Task: estimate the ML-r2SCAN result for Pd$_{5}$Mg$_{2}$Sb$_{2}$ (space group P4/mmm).
Answer: Drude plasma energy ħΩ_p 4.6 eV

Q: What does ML-r2SCAN give for CaMgAu4O8 (space group I-4)?
A: The m$_{h}$ is 4 mₑ.